{"compound": "Ga₂Te₃ (digallium tritelluride)", "space_group": "No. 109", "method": "ML-r2SCAN and r2SCAN+rVV10", "static k value": 9}